formula & symmetry & theory & result \\
\hline
MgAl$_2$C$_2$ & P3m1 & ML-r2SCAN meta-GGA & electronic contribution to the dielectric constant from r2SCAN 7.43 \\
H$_{18}$C$_{21}$N$_4$O$_{10}$ & R3c & ML-r2SCAN meta-GGA & electronic contribution to the dielectric constant from r2SCAN 2.82 \\
AlSi$_2$C$_4$N$_9$ & I$\bar{4}$ & ML-r2SCAN and r2SCAN+rVV10 & optical dielectric constant 2.85 \\
Ba$_4$MnRuO$_8$ & Cmmm & ML-HSE06 hybrid DFT & optical dielectric constant 4.81 \\